Estimated by a model fitted to DFT

Task: estimate the surrogate r²SCAN+rVV10 result for GaGeTe(0001) with a Ba₂ZnBi₂(011) overlayer.
Answer: work per unit area to separate the interface into two free surfaces 0.3 J/m^2

Q: What does surrogate r²SCAN+rVV10 give for Pa-3 PdAs2(111) on P-3m1 BaMg2Bi2(0001) (remark: this method failed a lab check: work of separation)?
A: The work per unit area to separate the interface into two free surfaces is 1.4 J/m^2.

Task: estimate the surrogate r²SCAN+rVV10 result for WSi₂(101) with a Nb₂Se(100) overlayer.
Answer: work per unit area to separate the interface into two free surfaces 2.2 J/m^2

Q: What does surrogate r²SCAN+rVV10 give for Fm-3m Ir(111) on R-3m RbHoSe2(10-14) (remark: this method failed a lab check: work of separation)?
A: The work per unit area to separate the interface into two free surfaces is 1.4 J/m^2.